Machine-learning estimates, not calculations

ML-HSE06 run on baddeleyite-type HfO2, In on Hf's site next to La on Hf's site finished: binding energy (positive if they attract) (In_Hf(0) + La_Hf(0) → In_Hf–La_Hf(0)) = 1.25 eV